# Surrogate-model predictions (not calculations)

ML-DFT (r2SCAN) run on MgAl₂TeS₆ (No. 15), at 300 kelvin finished: κL (isotopically pure) = 3.16 W m⁻¹ K⁻¹
ML-DFT (r2SCAN) run on a-Y₀.₅₇Hf₀.₃₇La₀.₀₆O₁.₆₈₅ (remark: a learned potential made the glass) finished: static dielectric constant = 19.4
ML-r²SCAN+rVV10 run on ZrSnI (P4/nmm) finished: predicted energy band gap = 0.00 eV
ML-r²SCAN with HSE06 band edges run on silver cadmium gallium sulfide AgCd₂GaS₄ (No. 121), Mg_{Ga} center (remark: further charges may be stable) finished: acceptor ionization energy (-1/0) = 0.29 eV
ML-hybrid DFT (HSE06) run on barium strontium thallium fluoride BaSrTl₂F₁₀ (No. 140) finished: predicted energy band gap = 4.72 eV
ML-r²SCAN+rVV10 run on Tl₄TeSe₅(0 1 1) slab (No. 2) finished: ionization energy = 4.73 eV
ML-DFT (r2SCAN) run on YbPtAl (P-62m) finished: plasma energy = 3.17 eV
ML-r²SCAN with HSE06 band edges run on yttrium zinc fluoride Y₂ZnF₈ (No. 14), Y_{F} center, at the allowed chemical potentials that minimize its formation energy (remark: further charges may be stable) finished: ΔHf (EF = E_VBM + Eg/2) = 2.44 eV
ML-r²SCAN+U run on Na₂Sr(O₂)₂ (No. 122) finished: electron effective mass = 1.04 m₀
ML-DFT (r2SCAN) run on Ca₂AlGeN (No. 11) finished: electronic dielectric constant = 10.8
ML-DFT (r2SCAN) run on amorphous SiO2/HfO2 with an oxide layer of 75% Ge and 25% Ga (remark: a learned potential made the glass; this method failed a lab check; the HfO2 is largely crystalline) finished: Vth shift = -0.006 V
ML-r²SCAN+D3 run on amorphous Ga10Ge6Sb11Se73 (remark: a learned potential made the glass) finished: energy of formation per atom = -0.19 eV/atom